Estimated by a model fitted to DFT

According to ML-estimated r2SCAN+rVV10, cubic lead selenide (100) with a fcc nickel(100) overlayer (remark: this method failed a lab check: work of separation) has a W_sep of 2 J/m^2.

At the ML-estimated r2SCAN+rVV10 level, cubic potassium zinc fluoride (100) with a half-Heusler YNiSb(110) overlayer shows a W_sep of 1.5 J/m^2.